ML-r2SCAN gives SrCu2S2 (space group P-3m1) an electron effective mass m* of 0.234 m_e.
ML-r2SCAN+U gives RbY3Zr2O9 (space group P21/m) an electron effective mass m* of 1.18 m_e.
ML-r2SCAN+rVV10 predicts that TmCu3I3Cl3 (space group P21) has an electron effective mass m* of 0.94 m_e.
ML-r2SCAN+rVV10 gives CsAuBr4·2H2O (space group Pnma) an electron effective mass m* of 1.03 m_e.
ML-r2SCAN predicts that TiIrAs (space group F-43m) has an electron effective mass m* of 0.33 m_e.
ML-r2SCAN gives Ba15Na3Ta3Si2O28 (space group Cc) an electron effective mass m* of 1.17 m_e.
ML-r2SCAN+rVV10 predicts that CsTeSe3 (space group P21/c) has an electron effective mass m* of 0.51 m_e.
ML-r2SCAN gives Ba7CaZn8Cd8N16 (space group I4mm) an electron effective mass m* of 0.29 m_e.
ML-r2SCAN+rVV10 gives GeSiTe3 (space group C2/c) an electron effective mass m* of 0.48 m_e.
ML-r2SCAN gives Cu2P7 (space group C2/m) an electron effective mass m* of 0.62 m_e.
ML-r2SCAN+rVV10 predicts that Sc2Te3 (space group R-3c) has an electron effective mass m* of 1.15 m_e.
ML-HSE06 with spin-orbit coupling where it matters, over all directions predicts that β-AgGaO2 has an electron effective mass m* of 0.29 m_e.